Values estimated by a neural network for real and hypothetical materials.

Calculations on I-42d MgGeP2(110) on P4mm BaTiO3(110) with ML-r²SCAN+rVV10 with HSE06 band edges yield a valence offset (film less substrate) of 3.1 eV.
Calculations on Mg3Sb2(0001)/RbHoSe2(0001), lattice match 2 with ML-r²SCAN+rVV10 with HSE06 band edges (remark: 4f levels left out) yield a valence offset (film less substrate) of -0.2 eV.